Approximate values from a learned model.

BNH (Cm) | ML-HSE06 hybrid DFT | predicted band gap: 5.25 eV
C15H11BrO2 (P-1) | ML-HSE06 hybrid DFT | predicted band gap: 3.45 eV
LiAlSiS4 (C2221) | ML-G0W0 with spin-orbit coupling | predicted band gap: 5.15 eV
La2GeSbPAu2 (Fm-3m) | ML-HSE06 hybrid DFT | predicted band gap: 0.00 eV